# Properties predicted by machine learning for materials that may not exist (not calculations)

[ML-r²SCAN] Li6Cd4In3Te3Se10 [C2/m], (130) face, from the bulk band edges: electron affinity (EA) = 4.78 eV